Estimated by a model fitted to DFT

With estimated HSE06, we obtain for S on C's site next to interstitial Be in C (Fd-3m) (remark: shallow levels aren't counted) an ε(2+/+) − Ev of 2.24 eV.

With ML-predicted r2SCAN, we obtain for Au migration by the interstitial mechanism in BN (F-43m) (zinc-blende, charge -1) a migration barrier of 2.39 eV.

With surrogate HSE06, we obtain for the complex formed by a Li substitutional on Al and a Ge substitutional on Al (LiAl–GeAl) in theta-alumina a pairing energy (neutral pair from neutral constituents, > 0 is attractive) of 5.1 eV.

With ML-predicted HSE06, we obtain for As on Zr's site next to La on Hf's site in HfZrO4 (Pc) (an ordered alloy) a pairing energy (As_Zr[-] + La_Hf[-] ⇌ (As_Zr-La_Hf)[2-], > 0 is attractive) of 0.19 eV.